Machine-learning estimates, not calculations

O on As's site next to O on As's site in zinc-blende GaAs [F-43m] was studied in ML-estimated DFT-HSE06, where its binding energy Eb for O_As (q = +1) + O_As (q = +1) -> (O_As–O_As) (q = +2) (positive means attraction) equals 0.16 eV. C on O's site next to interstitial vanadium (V, which isn't a vacancy) in beta-Ga2O3 [C2/m] was studied in surrogate DFT-HSE06, where its binding energy Eb for C_O (q = -1) + vanadium_i (q = +1) -> (C_O–vanadium_i) (q = 0) (positive means attraction) equals 1.91 eV. Within ML-estimated DFT-HSE06, Ba on C's site next to C on Si's site in 4H-SiC [P63mc] is found to have a binding energy Eb for Ba_C (q = 0) + C_Si (q = 0) -> (Ba_C–C_Si) (q = 0) (positive means attraction) of 2.74 eV. In on Hf's site next to interstitial Hf in monoclinic HfO2 [P21/c] was studied in ML-estimated DFT-HSE06, where its binding energy Eb for In_Hf (q = -1) + Hf_i (q = +3) -> (In_Hf–Hf_i) (q = +2) (positive means attraction) equals 1.22 eV. Within estimated DFT-HSE06, a pair made of beryllium at an interstitial site and a substitutional tungsten impurity at the indium site in c-diindium trioxide is found to have a binding energy Eb for W_In (q = +3) + Be_i (q = +2) + 3 e⁻ -> (W_In–Be_i) (q = +2) (positive means attraction) of -0.53 eV.